# Estimates from a network trained on simulations (not simulated directly)

We ran ML-r2SCAN+U on HgMn2O14Si4Sr2 in C2, No. 5 and found that its bulk modulus is 109 GPa. We ran ML-r2SCAN+rVV10 on InOCl (indium oxychloride) in Pmmn, No. 59 (at 300 K) and found that its isotopically pure lattice thermal conductivity is 7.4 W/(m K). We ran ML-r2SCAN+rVV10 on BiLa3Te6 in Cmc21, No. 36 (at 300 K) and found that its isotopically pure lattice thermal conductivity is 0.92 W/(m K). We ran ML-r2SCAN on non-crystalline SiLaTiOxNy (Si:La:Ti = 68:26:6, O:N = 60:40) (remark: a learned potential made the glass) and found that its formation energy is -2.36 eV/atom. When the (100) surface plane of C3N3RbRu in Fm-3m, No. 225 is calculated with ML-r2SCAN+rVV10, the ionization energy is 5.31 eV. When Ca2Ga2La2Mo3O17 in P63/mmc, No. 194 is calculated with ML-r2SCAN (remark: without LO-TO splitting), the highest zone-center phonon is 907 cm⁻¹. When YPt2 on cadmium sulfide (10-10) is calculated with ML-r2SCAN with HSE06 band edges (remark: this method failed a lab check), the electron barrier is -0.04 eV. When the junction between Ga0.875Al0.125Sb and Ga0.625Al0.375Sb grown on InP(001) is calculated with ML-HSE06 + spin-orbit coupling (remark: this method failed a lab check), the electron barrier from the first layer into the second is 0.00 eV.